Rough figures, taken from calculations and perturbed at random.

If approximate r²SCAN+rVV10 with HSE06 band edges is used for Ia-3 Y2O3(110) on Fm-3m Rb2TeCl6(110), the resulting E_c(Y2O3) - E_c(Rb2TeCl6) is 2.55 eV.
With exchange and correlation described by approximate r²SCAN, the upper limit on E_mig for (1 1 0) in-plane diffusion for vacancy-mediated In diffusion on the Ge sublattice in rutile GeO2 (P42/mnm, tetragonal, net charge -5) (remark: The guest and the vacancy have formal charges of one sign, so they may repel, and be kept together only by the definition) is 3.35 eV.
Note on Fe migration by the vacancy mechanism in Sc2O3 (Ia-3, bixbyite, on Sc's site, paired with a vacancy of Sc, charge -3, unpaired electrons: 5): maximum saddle-point energy of jumps in which the solute moves with approximate r²SCAN is 1.76 eV.
For the LiTl(110)/CeO2(111) interface (remark: this method failed a lab check: a barrier's change between two metals on one substrate), the Schottky barrier Φ_p expected from approximate r²SCAN+rVV10 with HSE06 band edges is about 2.44 eV.
The approximate r²SCAN result for the E_m (3D) of vacancy-mediated vanadium diffusion on the Nb sublattice in bcc Nb (Im-3m, cubic) is about 0.95 eV.
We consider vacancy-mediated Ru diffusion on the Cu sublattice in fcc Cu (Fm-3m, cubic), for which the approximate r²SCAN vacancy formation energy (E_vf) is about 1.45 eV.
In the approximate HSE description of the complex formed by an O vacancy defect and a C substitutional on O in c-In2O3, the metastable (+/2+) level's depth below the conduction band minimum is 0.43 eV.
The approximate r²SCAN number for the bulk-to-interface segregation energy ΔE_seg (GaAs bulk reference) of the Al0.25Ga0.75As/GaAs(001) heterojunction with an interfacial Sb_As defect (incorporated dose: 0.78x10^14 at/cm2) is about -0.1 eV.
With the approximate HSE06 + spin-orbit coupling functional, the electron injection barrier shift for As_Si at the a-Ti0.50Si0.50/Si contact (plane 2, site 1, 4 Si neighbours, sample 1) works out to -0.1 eV.
According to approximate r²SCAN, the maximum saddle-point energy of jumps in which the solute moves for vacancy-mediated Mg diffusion on the Ga sublattice in wurtzite GaN (P63mc, hexagonal, net charge -4) (remark: The guest and the vacancy have formal charges of one sign, so they may repel, and be kept together only by the definition) equals 2.3 eV.
We consider an amorphous Ti0.50(Si,Ge)0.50 contact to Si0.5Ge0.5 with Al substituted for Si at film site 11 (coordinated to 7 Ti and 3 Si, wide sample 3), for which the approximate r²SCAN (VASP, relaxed) electron injection barrier shift is about 0.1 eV.
For the binding energy for B(Al)^0 + Hf(Al)^+ -> (B(Al)–Hf(Al))^+ (positive means attraction) for B on Al's site next to Hf on Al's site in wurtzite AlN (P63mc), the approximate HSE value is about 0.23 eV.
For the electron injection barrier shift of P_Si at the a-Ti0.50(Si,Ge)0.50/Si0.5Ge0.5 contact (wide sample 4, layer 5, site 3, nearest neighbors: 4 Si), approximate HSE06 + spin-orbit coupling yields about -0.29 eV.
The approximate HSE value of the binding energy for Ga(Mg)^+ + Ga(Mg)^+ -> (Ga(Mg)–Ga(Mg))^2+ (positive means attraction) for the complex formed by a Ga substitutional on Mg and a Ga substitutional on Mg in rock-salt MgO is -0.26 eV.
The entry for the InAs/GaSb(001) heterojunction with an interfacial Se_Sb defect (incorporated dose: 1.33x10^14 at/cm2) records the approximate r²SCAN bulk-to-interface segregation energy ΔE_seg (GaSb bulk reference) as -0.21 eV.
Estimated E_c(AlInN2) - E_c(MgF2) for the AlInN2(110) [wurtzite (10-10)]/MgF2(101) heterointerface (approximate r²SCAN+rVV10 with HSE06 band edges): -2.4 eV.
Result for the interface of KTaO3 with SrTiO3, (001) orientation, at the in-plane lattice constant of KTaO3, approximate dielectric-dependent hybrid + spin-orbit coupling level, E_v(KTaO3) - E_v(SrTiO3): -0.36 eV.
